Surrogate-model predictions

ThP(100) deposited on CdSiAs₂(110)
functional: estimated r²SCAN+rVV10
remark: this method failed a lab check: work of separation
work of separation: 1.2 J/m²

LaNi₂(111) deposited on BaF₂(111)
functional: estimated r²SCAN+rVV10
remark: this method failed a lab check: work of separation
work of separation: 0.7 J/m²